Predictions of a model fitted to DFT for real and hypothetical materials (not simulated directly):

1. melt-quenched amorphous Si₀.₅₈Ta₀.₂₄Zr₀.₁₈O₀.₈₄₈N₀.₈₄₈: ML-r²SCAN+rVV10 (remark: a learned potential made the glass) mass per unit volume 5.04 g/cm^3
2. melt-quenched amorphous 31.5La₂O₃–29.8Al₂O₃–38.7SrO (mol%): ML-r²SCAN+rVV10 (remark: a learned potential made the glass) mass per unit volume 4.84 g/cm^3
3. melt-quenched amorphous Si₀.₅₃Al₀.₂₈Bi₀.₁₉O₀.₆₇₂N₀.₇₂₈: ML-r²SCAN+rVV10 (remark: a learned potential made the glass) mass per unit volume 4.20 g/cm^3
4. melt-quenched amorphous Ge₄₅Sb₂₁Mg₅Te₂₉: ML-r²SCAN+rVV10 (remark: a learned potential made the glass) mass per unit volume 5.50 g/cm^3